Output of a DFT surrogate (not simulated directly)

formula; space group; system; functional; remark; result
GaLi7; Im-3m; -; ML-DFT-r2SCAN; -; formation energy from the elements -0.1 eV/atom
Ca4Hg3Bi; Im-3m; (211) facet; ML-DFT-r2SCAN; -; vacuum work function 3.0 eV
Ba2BiAmO6; P21/c; -; ML-DFT-r2SCAN; -; electron effective mass m* 3 m_e
ScInHfS5; I41md; H_{i}; an ML model of the study of a defect (r2SCAN, against HSE06's band edges); further charges may be stable; defect formation energy E_f (EF at midgap, most favorable chemical potentials) 0.6 eV